Neural-network predictions for real and hypothetical materials (not first-principles results).

At the ML-r2SCAN+rVV10 level, PrB6(111) [Pm-3m] on a HfMo2(110) [Fd-3m] substrate (remark: this method failed a lab check) shows an ideal work of separation of 3.4 J m-2.
At the ML-r2SCAN level, the (010) surface plane of orthorhombic lithium nitrate (LiNO3) (space group Pnma) shows an ionization potential (IP) of 7.3 eV.
At the ML-r2SCAN with HSE06 band edges level, AlGaN2(0001) with a TaB2 overlayer (remark: this method failed a lab check) shows an n-SBH of 2.5 eV.
At the ML-HSE06 + spin-orbit coupling level, the junction between In0.6875Ga0.3125As and In0.8125Ga0.1875As0.3125P0.6875 on GaSb(001) (remark: this method failed a lab check) shows a barrier height for holes going from the first layer to the second layer of 0.2 eV.
At the ML-r2SCAN level, tetragonal Li6CuGe2Pd2Rh2 (space group I4/mmm) shows a bare plasma frequency ω_pl of 5.0 eV.
At the ML-DD-r2SCANH with spin-orbit coupling level, orthorhombic MgCd9Te4Se6 (space group Imm2) shows an estimated energy gap of 1.5 eV.
According to ML-r2SCAN, amorphous Si78Ti22 oxynitride with 32% N (remark: a learned potential made the glass) has an estimated electronic gap counting tail states of 2.0 eV.
At the ML-r2SCAN level, orthorhombic LAO (LaAlO3) (space group Pnma) shows an isotopically pure average lattice thermal conductivity at 300 K (r2SCAN, BTE) of 9 W/mK.
According to ML-r2SCAN with HSE06 band edges, As incorporated on the S sublattice in orthorhombic In2GeS4 (space group Pnma) (remark: further charges may be stable) has an E(-/0) - E_VBM of 0.4 eV.
At the ML-r2SCAN+rVV10 level, Lu0.74Ta0.23Ca0.03O1.71 glass (remark: a learned potential made the glass) shows an E_form of -3.6 eV per atom.
At the ML-r2SCAN level, a neutral La-site vacancy in monoclinic lanthanum niobate (LaNbO4) (space group P2/c) (La-rich limit) shows a formation energy E_f of 14.5 eV.
According to ML-r2SCAN, CdS(000-1) with a TaC overlayer has an interface energy of 0.2 J m-2.
At the ML-r2SCAN level, tetragonal SrCa (space group P4/mmm) shows a ΔH_f of 0.0 eV per atom.
According to ML-r2SCAN, the (10-1) surface of SrTi(PO4)2 (space group C2/c) has an ionization potential (IP) of 7.6 eV.
According to ML-r2SCAN+rVV10, orthorhombic CaSnTe2 (space group Pmn2_1) has an elastic shear modulus of 22 GPa.
At the ML-r2SCAN+rVV10 level, Fm-3m PbTe(100) on C2/m TaTe2(20-1) (remark: this method failed a lab check) shows an ideal work of separation of 0.4 J m-2.
According to ML-r2SCAN, the (10-10) surface plane of hexagonal CaY4Si3O13 (space group P6_3) (from the bulk band edges) has an ionization potential (IP) of 7.1 eV.
According to ML-r2SCAN, the (010) surface plane of monoclinic NaSrBiO3 (space group P2_1/c) has an ionization potential (IP) of 4.5 eV.
According to ML-r2SCAN with HSE06 band edges, the H interstitial in γ-boron (remark: further charges may be stable) has an E(0/+) - E_VBM of 2.2 eV.
At the ML-DD-r2SCANH with spin-orbit coupling level, orthorhombic LuTeBr (space group Pmmn) shows an estimated energy gap of 2.3 eV.
At the ML-r2SCAN+rVV10 level, the (011) surface of TlGeTe2 (space group P-1) shows a γ_surf of 0.3 J m-2.
According to ML-r2SCAN, the (100) surface plane of orthorhombic LiCeGe2 (space group Pnma) has a γ_surf of 1.0 J m-2.
According to ML-r2SCAN+rVV10, two-layer NiBr3 (bulk space group 151) (remark: this method failed a lab check) has a W_sep of 0.24 J m-2.
At the ML model of a dielectric-dependent hybrid + spin-orbit coupling level, the junction between SrZr0.25Ti0.75O3 and SrSnO3 on CaSnO3(001) (remark: this method failed a lab check) shows a barrier height for holes going from the first layer to the second layer of 0.8 eV.